Task: estimate the ML-r2SCAN result for rhombohedral FeP15Pd48 (R32).
Answer: elastic shear modulus 35.4 GPa

Q: What does ML-r2SCAN give for monoclinic Ag8Bi7O16Y (P2)?
A: The predicted band-gap energy is 1.74 eV.

Q: What does ML-r2SCAN+rVV10 give for orthorhombic Br3Nb (Pmmn)?
A: The hole eff. mass is 4.0 mₑ.

Q: What does ML-r2SCAN+rVV10 give for neutral V_W in rhombohedral Se2W (R3m) (W-rich)?
A: The E_f is 5.45 eV.

Q: What does ML-r2SCAN+rVV10 give for Fm-3m NaI(100) on Fm-3m NaH(100) (remark: this method failed a lab check)?
A: The work of separation (WoS) is 0.22 J m⁻².

Q: What does ML-r2SCAN with HSE06's shift give for Se0.65Bi0.25Te0.1 glass (remark: a learned potential made the glass; this method failed a lab check)?
A: The predicted Tauc gap is 1.17 eV.

Task: estimate the ML-r2SCAN result for tetragonal Al2ErPt5 (332) (I4/mmm).
Answer: E_surf 1.79 J m⁻²

Q: What does ML-r2SCAN+rVV10 with HSE06 band edges give for ThN(100) on InAs(110) (remark: this method failed a lab check)?
A: The Schottky barrier height for electrons is -0.32 eV.

Q: What does ML-r2SCAN+U and HSE06 give for monoclinic K8O24Os3SnTa3U (P2/c)?
A: The static k value is 27.7.

Q: What does ML-DD-RSH-CAM give for Li_Cs in orthorhombic C2Cs2MoO4S5 (Pna21) (remark: further charges may be stable)?
A: The transition level ε(-/0) measured from the VBM is 3.31 eV.

Task: estimate the ML-r2SCAN result for triclinic Gd8Lu7O24Sc (P-1).
Answer: elastic shear modulus 76 GPa

Task: estimate the ML-r2SCAN with HSE06 band edges result for Si_Al in chalcopyrite Ga0.5Al0.5N (remark: further charges may be stable).
Answer: transition level ε(0/+) measured from the VBM 4.23 eV

Task: estimate the ML model of the study of a defect (r2SCAN, against HSE06's band edges) result for Pd_Al in alumotantite (AlO4Ta) (remark: further charges may be stable).
Answer: energy of formation of the defect with the Fermi energy at the gap centre, in the growth limit that favours it 1.54 eV

Q: What does ML-r2SCAN+rVV10 give for triclinic As4Cl2Hg3O12 (P-1)?
A: The elastic shear modulus is 22.5 GPa.

Q: What does ML-r2SCAN with hybrid band edges give for the interface between a-In0.7Ti0.3O1.65 and 4H-SiC (remark: a learned potential made the glass; this method failed a lab check)?
A: The conduction band offset (insulator minus the semiconductor) is -1.57 eV.

Q: What does ML-r2SCAN+rVV10 with HSE06 band edges give for CaZn2P2(0001) on Bi2GeO5(110)?
A: The valence band offset ΔEv (positive if lower in the substrate) is 2.56 eV.

Q: What does ML-r2SCAN+rVV10 give for Al3Sc(111) on a Si-terminated A15-type V3Si(111) substrate (remark: this method failed a lab check)?
A: The interfacial cleavage energy is 2.97 J m⁻².

Task: estimate the ML-r2SCAN+rVV10 result for Te0.47Ge0.37Ga0.16 glass (remark: a learned potential made the glass).
Answer: ΔE_form -0.04 eV atom⁻¹

Q: What does ML-r2SCAN give for monoclinic Ag2O4TiZn (P21)?
A: The static k value is 10.1.

Task: estimate the ML-r2SCAN on a learned potential's paths result for O vacancy (V_O) diffusion in triclinic C16H12ClNOS (P-1) (ion charge: -2, path: the easiest).
Answer: migration barrier Em 1.19 eV

Q: What does ML-r2SCAN+rVV10 give for trigonal Al14Bi3K9Te29 (P-3m1)?
A: The predicted band-gap energy is 1.29 eV.

Q: What does ML-r2SCAN give for CuHg2AlTe4 (Pmn21)?
A: The static k value is 15.6.

Task: estimate the ML-r2SCAN+rVV10 with HSE06 band edges result for the Ga(010)–monolayer MoSSe (S side down) interface (remark: this method failed a lab check).
Answer: Schottky barrier height for electrons 0.42 eV

Task: estimate the ML-r2SCAN result for orthorhombic O4SiSr2 (100) (Cmc21).
Answer: ionization potential (IP) 3.95 eV

Task: estimate the ML-r2SCAN+U result for monoclinic BiMg2O12V3 (C2/c).
Answer: bulk modulus 83 GPa

Task: estimate the ML-r2SCAN result for triclinic CeGaN6VZn2 (P-1).
Answer: E_f -0.63 eV atom⁻¹

Task: estimate the ML-r2SCAN+rVV10 result for ScS(100)/CaMnO3(010) (remark: this method failed a lab check).
Answer: work of separation (WoS) 4.49 J m⁻²

Q: What does ML-r2SCAN give for tetragonal HfMgN2 (I41/amd)?
A: The me* is 0.28 mₑ.

Task: estimate the ML-r2SCAN result for Si0.74Bi0.17Zr0.09O1.92 glass (remark: a learned potential made the glass).
Answer: dielectric constant κ (static) 6.60

Q: What does ML-r2SCANh give for K3Li4Ca3Be12P13 (R-3m)?
A: The optical dielectric constant is 6.72.

Task: estimate the ML-r2SCAN result for glassy Fe0.78Ti0.17In0.05 (remark: a learned potential made the glass).
Answer: ΔE_form 0.08 eV atom⁻¹

Task: estimate the ML-r2SCAN result for cubic Li3Nb4O12Sr (110) (Im-3).
Answer: E_surf 1.23 J m⁻²